Approximate values from a learned model for possibly hypothetical materials (not first-principles results):

compound & symmetry & method & result \\
\hline
WMn6GaN2 & P4/mmm & ML-r2SCAN & spectral width of the hyperbolic regime 0.000 eV \\
Zn$_{3}$Al$_{2}$Te$_{6}$ & R3 & ML-r2SCAN & highest thickness-shear piezoelectric coupling K² 0.2 % \\